Estimates only: a machine-learned model predicted what each named method would give, and no value below is a calculation or measurement. Some random noise has been added.

Note on the nearest-neighbour pair of the Al adatom and a single Re atom replacing Mo in monolayer MoS2: binding energy (drop in energy from two distant neutral defects to one neutral pair) with ML-HSE06 is 1.39 eV.
For a pair of adjacent defects in fluorite CaF2 comprising Si on the Ca sublattice and a single Nb interstitial, the ML-HSE06 neutral complex binding energy is 0.7 eV.
With exchange and correlation described by ML-HSE06, the pairing energy (isolated neutral defects minus neutral pair, positive if bound) for the first-neighbour pair formed by an extra Zn atom between lattice sites and the Pt interstitial in Si2N2O (Cmc21) is 1.99 eV.
When an interstitial Pt atom adjacent to Cl substituting for O in zircon, ZrSiO4 is treated with ML-HSE06, the binding energy (drop in energy from two distant neutral defects to one neutral pair) is 0.81 eV.
For reference, the ML-HSE06 neutral complex binding energy for the Be_La substitutional defect in the first coordination shell of N at an interstitial site in LaAlO3 (R-3c) is 1.9 eV.
System: the nearest-neighbour configuration of an extra Cl atom between lattice sites and F occupying one O site in rhombohedral LaAlO3; functional: ML-HSE06; neutral-pair binding energy (positive when the pair is more stable than its separate neutral parts): about 4.9 eV.
What does ML-HSE06 give for the association energy (energy released on pairing, with all species neutral) of a defect pair in BN (F-43m) with Zn at an interstitial site next to Be substituting for B? 7.5 eV.
We consider interstitial Cu adjacent to the Mg-on-Si substitution in zircon, ZrSiO4, for which the ML-HSE06 complex binding energy (sum of the two neutral formation energies minus that of the neutral pair) is 6.12 eV.
We consider Pd at an interstitial site and substitutional W on the Hf site side by side in Hf0.5Zr0.5O2 in hafnia's polar orthorhombic form, with Hf and Zr in alternate (001) planes, for which the ML-HSE06 neutral binding energy (referenced to the two isolated neutral defects, positive if pairing is favoured) is about 4.3 eV.
